Surrogate-model predictions

Cmcm CaAg(111) deposited on Fm-3m BaF2(110) | ML-r²SCAN+rVV10 (remark: this method failed a lab check: work of separation) | work of interfacial separation 0.69 J/m²
Fm-3m DyH2(111) deposited on F-43m SiC(100) | ML-r²SCAN+rVV10 (remark: this method failed a lab check: work of separation) | work of interfacial separation 3.47 J/m²
P-3m1 ZrTe2(0001) deposited on P6_3/mmc Er(10-10) | ML-r²SCAN+rVV10 | work of interfacial separation 1.88 J/m²
Pt(001)/Ca-ended CaSnO3(010) (orthorhombic perovskite type) | ML-r²SCAN+rVV10 (remark: this method failed a lab check: a work of adhesion's change between two substrates) | work of separation (WoS) 1.57 J/m²
Pm-3m VTc(111) deposited on I4/mcm Cr5B3(112) | ML-r²SCAN+rVV10 | work of interfacial separation 5.28 J/m²
Cmcm BaPd(010) deposited on R-3m Ti5Al2C3(0001) | ML-r²SCAN+rVV10 | work of interfacial separation 1.89 J/m²
F-43m GaAs(111)A deposited on Pnnm Bi2O2S(021) | ML-r²SCAN+rVV10 | work of interfacial separation 0.69 J/m²
P6/mmm BaAg5(0001) deposited on Im-3m Fe(100) | ML-r²SCAN+rVV10 | work of interfacial separation 2.07 J/m²
I4/mcm Nb5Si3(100) on Fm-3m Ir(111) | ML-r²SCAN+rVV10 | work of interfacial separation 4.92 J/m²
Pnma YCuS2(100) deposited on F-43m CdS(110) | ML-r²SCAN+rVV10 | work of interfacial separation 0.46 J/m²
Cmcm ZrTe5(010) on P-3m1 Ge2As2Te5(0001) | ML-r²SCAN+rVV10 (remark: this method failed a lab check: work of separation) | work of interfacial separation 0.24 J/m²
Tl(0001) on Ti-ended Ti3SiC2(0001) (312 MAX structure) | ML-r²SCAN+rVV10 (remark: this method has passed no lab check, and failed one on pairs that react) | work of separation (WoS) 2.36 J/m²